Surrogate-model predictions

wurtzite GaN, Sn on Ga's site next to interstitial Li | ML-predicted HSE06 (remark: shallow levels aren't counted) | ε(+2/0) above the valence band maximum: 3.04 eV
rhombohedral LaAlO3, 0 state of Fe(i) | surrogate r2SCAN | rate-limiting migration barrier: 1.25 eV
hexagonal La2O3, Fe on the La site paired with substitutional Zn on the La sublattice | surrogate HSE06 (remark: shallow levels aren't counted) | +2/+1 thermodynamic level below the CBM: 4.61 eV
fluorite CaF2, substitutional Ga on the Ca sublattice next to a N_F substitution | ML-HSE06 (remark: shallow levels aren't counted) | distance of the +2/+1 level below the conduction band: 6.84 eV
Sc2O3 [Ia-3], bismuth migration by the interstitial mechanism, bixbyite, charge +1 | ML-HSE06 | diffusion barrier: 1.48 eV
bixbyite In2O3 [Ia-3], substitutional Ca on the In sublattice paired with a Na interstitial | surrogate HSE06 | energy released by the reaction Ca_In(0) + Na_i(+1) → Ca_In–Na_i(+1): 0.27 eV
antiferrodistortive SrTiO3, B_Ti-Li_Ti complex | estimated HSE06 (remark: shallow levels aren't counted) | position of the 0/-1 level above the VBM: 0.7 eV
wurtzite ZnO, C_O-Cu_Zn complex | ML-predicted HSE06 | complex binding energy for total charge -1: 0.69 eV
SnO2 [P42/mnm], interstitially diffusing Co carrying total charge +1, rutile | estimated HSE06 | migration enthalpy: 0.44 eV
HfZrO4 [Pc], Sc on Hf's site next to interstitial Be, an ordered alloy | surrogate HSE06 (remark: shallow levels aren't counted) | +1/-1 charge-state transition energy above the VBM: 4.64 eV
diamond cubic Si, complex of an interstitial Co atom and an extra Mn atom between lattice sites at nearest-neighbour separation | estimated HSE06 | binding energy with pair and constituents neutral: 0.75 eV
2H-WSe2 [P63/mmc], Ta_W-Cu_i pair | surrogate HSE06 | binding energy (attraction positive) for Ta_W(-1) + Cu_i(+1) → Ta_W–Cu_i(0): 0.5 eV
zinc-blende ZnSe, vacancy-mediated Si_Zn (V_Zn partner) in charge state 0 | ML-estimated HSE06 | migration energy: 1.91 eV
4H-SiC, Be on C's site next to Mg on Si's site | estimated HSE06 (remark: shallow levels aren't counted) | transition level for +2/+1 relative to the VBM: 0.15 eV
diamond, complex of a Be atom at an interstitial site and a Cr_i interstitial | estimated HSE06 (remark: shallow levels aren't counted) | ε(+3/+2) − E_V: 0.02 eV
2H-MoS2 [P63/mmc], one Ca atom in place of a host Mo atom as a nearest neighbour of the Na_Mo substitutional defect | ML-estimated HSE06 (remark: shallow levels aren't counted) | -1/-2 level, VBM-referenced: 0.88 eV
sinoite (Si2N2O), Cl on N's site next to Te on N's site | ML-predicted HSE06 (remark: shallow levels aren't counted) | +1/-1 thermodynamic level (from VBM): 4.83 eV
β-Ga2O3, Ga on O's site next to Y on Ga's site | ML-HSE06 (remark: shallow levels aren't counted) | 0/-1 charge-state transition energy above the VBM: 3.44 eV
monoclinic ZrO2, Ag on the Zr sublattice and F at an interstitial site side by side | ML-HSE06 (remark: shallow levels aren't counted) | CBM-referenced depth of ε(-1/-2): 3.78 eV
bulk 2H-WS2, nearest-neighbour pair of a single Mo atom replacing W and Ga substituting for W | ML-estimated HSE06 | energy lowering upon pairing, Ga_W(-3) + Mo_W(0) → Ga_W–Mo_W(-3): -0.22 eV
BN [F-43m], Hf on B's site next to S on N's site | ML-predicted HSE06 (remark: shallow levels aren't counted) | +1/0 thermodynamic level (from VBM): 4.02 eV
zinc-blende GaP, interstitial Na carrying total charge +1 | ML-predicted HSE06 | activation energy for migration: 1.07 eV
zinc-blende SiGe [F-43m], In at a Si site paired with substitutional Pt on the Ge sublattice, an ordered alloy | surrogate HSE06 | reaction energy gain for In_Si(-1) + Pt_Ge(+1) → In_Si–Pt_Ge(0): 0.75 eV
theta-Al2O3 [C2/m], single La atom replacing Al with the V_Al defect as its nearest neighbour | ML-estimated HSE06 (remark: shallow levels aren't counted) | -1/-2 charge-state transition energy above the VBM: 2.28 eV